# Values estimated by a neural network for materials that may not exist (not simulated directly)

strontium(001)–niobium disilicide (0001) interface
functional: ML-r2SCAN+rVV10
remark: this method failed a lab check
work of interfacial separation per unit area: 1.59 J/m2

La2Ni3/AlGaN2(10-10)
functional: ML-r2SCAN with HSE06 band edges
remark: this method failed a lab check
Schottky barrier to the conduction band: 1.94 eV

trigonal Ac1 Ag1 Te2 (P-3m1, No. 164), at T = 300 K
functional: ML-r2SCAN+rVV10
κ_lat without phonon-isotope scattering: 0.77 W/m·K

interface of aluminum arsenide with In0.125Al0.875As0.625P0.375, pseudomorphic on GaAs(001)
functional: ML-HSE06 with spin–orbit coupling
remark: this method failed a lab check
conduction-band offset (second layer minus the first layer): -0.06 eV

monoclinic Ca1 Se4 Tm2(111) surface (P2/m, No. 10)
functional: an ML model of the study of adsorption in HSE06 (starting from r2SCAN's structures)
H adsorption energy (HSE06): 1.10 eV

ZrSnTe3Se (Cmc21)
functional: ML-r2SCAN and r2SCAN+rVV10
static relative permittivity: 15.6

Ba6PtGeBi (P-6)
functional: ML-DFT (r2SCAN)
heat of formation: -0.75 eV/atom

V2C on GaN(000-1)
functional: ML-DFT (r2SCAN)
areal energy density of the interface: 1.24 J/m2

orthorhombic La1 Nb2 O7 Rb2(021) surface (Cmcm, No. 63)
functional: ML-r2SCAN+rVV10
workfunction: 2.05 eV

AgNbO3/LaAl0.5Ga0.5O3 on BaTiO3(001)
functional: an ML model of a dielectric-dependent hybrid with spin–orbit coupling
remark: this method failed a lab check
valence-band offset (first layer minus the second layer): 0.73 eV

CuInTe2 (I-42d), (110) surface
functional: an ML model of the study of adsorption in HSE06 (starting from r2SCAN's structures)
H adsorption energy (HSE06): 0.79 eV

triclinic Cl1 Se1 Zn1(011) surface (P-1, No. 2)
functional: ML-r2SCAN+rVV10
surface energy: 0.27 J/m2

La7Sn4Bi6 (C2/m)
functional: ML-r2SCAN+rVV10
bulk modulus B: 54 GPa

cubic Mo3Ge(100)/monoclinic SrBiO3(010) interface
functional: ML-r2SCAN+rVV10 with HSE06 band edges
remark: this method failed a lab check
Schottky barrier to the conduction band: -0.05 eV

monoclinic F14 K3 Nb2 Tl1 (P21/m, No. 11)
functional: ML-DFT (r2SCAN)
m_e*: 22.0 m_e

orthorhombic Br2 Cr1 H8 O12 P4 (Fdd2, No. 43)
functional: ML-r2SCAN+rVV10
hole effective mass: 28.4 m_e

trigonal K2 Mg2 O7 Si2 (P-31m, No. 162)
functional: ML-DFT (r2SCAN)
estimated energy band gap: 6.07 eV

amorphous germanium-tellurium-selenium (50 at.% Ge, 16 at.% Te and 34 at.% Se)
functional: an ML model of a learned potential
mass density (ρ): 4.89 g/cm^3

triclinic Mo6 Ni2 O22 Pa1 Y1 (P-1, No. 2)
functional: ML-hybrid DFT (HSE06)
estimated energy band gap: 1.29 eV

Rb2AlIn7S6 (R3), (10-14) surface
functional: ML-r2SCAN+rVV10
surface energy: 0.39 J/m2

orthorhombic In1 K1 Pb2 Se4(110) surface (Cmmm, No. 65)
functional: ML-DFT (r2SCAN)
surface energy: 0.25 J/m2

Nb2O5 (C2/c), Cr on Nb's site
functional: ML-hybrid DFT (HSE06)
remark: further charges may be stable
charge-state transition level (0/-) referenced to the VBM: 1.83 eV

monoclinic Na1 O6 Sc1 Ti2 (C2/c, No. 15)
functional: ML-r2SCAN+rVV10
remark: without LO-TO splitting
maximum zone-center phonon frequency (no LO-TO splitting): 858 cm⁻¹

In0.3125Ga0.6875As0.5Sb0.5/Zn0.1875Mg0.8125Se on InP(001)
functional: ML-HSE06 with spin–orbit coupling
remark: this method failed a lab check
conduction-band offset (second layer minus the first layer): 0.56 eV